Surrogate-model predictions

P63/mcm Zr5Ge3(10-10) on P6/mmm HfB2(0001) / ML-predicted r2SCAN+rVV10 / work of interfacial separation 5.01 J/m²
film of tetragonal Nb5Si3 (101) on monoclinic Pd5B2 (100) / ML-predicted r2SCAN+rVV10 / work of interfacial separation 4.15 J/m²
Fm-3m Ag(110) on Fm-3m SrF2(111) / ML-predicted r2SCAN+rVV10 (remark: this method failed a lab check: work of separation) / work of interfacial separation 0.43 J/m²
film of tetragonal CrO2 (101) on trigonal Ni2In3 (10-10) / ML-predicted r2SCAN+rVV10 / work of interfacial separation 1.96 J/m²
film of orthorhombic SrZnO2 (001) on cubic BaO (100) / ML-predicted r2SCAN+rVV10 / work of interfacial separation 0.98 J/m²
film of tetragonal ZrO2 (001) on rhombohedral InF3 (10-14) / ML-predicted r2SCAN+rVV10 / work of interfacial separation 1.87 J/m²
P21/m ZrTe3(001) on Fm-3m Rb2PtCl6(110) / ML-predicted r2SCAN+rVV10 (remark: this method failed a lab check: work of separation) / work of interfacial separation 0.18 J/m²
film of hexagonal NbSi2 (10-10) on cubic Sc3InN (100) / ML-predicted r2SCAN+rVV10 / work of interfacial separation 2.85 J/m²